Estimated by a model fitted to DFT

alpha-quartz SiO$_2$, zinc–nitrogen complex (Zn$_{Si}$–N$_{i}$); ML-estimated hybrid DFT (HSE06) (remark: shallow levels aren't counted); (+2/+1) charge transition level below the CBM: 7.32 eV
monoclinic HfO2 (space group P21/c), Ba on Hf's site next to interstitial Ni; estimated hybrid DFT (HSE06) (remark: shallow levels aren't counted); (0/-1) charge transition level below the CBM: 2.89 eV